{"compound": "Co4GaCa3IO15", "space_group": "P3_2", "method": "ML-r2SCAN", "remark": "without LO-TO splitting", "highest zone-center phonon frequency [cm⁻¹]": 770}
{"compound": "rubidium potassium magnesium arsenide RbKMg2As2", "space_group": "P4mm", "method": "ML-r2SCAN+rVV10", "remark": "without LO-TO splitting", "highest zone-center phonon frequency [cm⁻¹]": 287}
{"compound": "calcium indium oxide Ca2In2O5", "space_group": "Pnma", "method": "ML-r2SCAN+U", "remark": "without LO-TO splitting", "highest zone-center phonon frequency [cm⁻¹]": 666}
{"compound": "K3NaTa2Mo2O13", "space_group": "Pc", "method": "ML-r2SCAN", "remark": "without LO-TO splitting", "highest zone-center phonon frequency [cm⁻¹]": 980}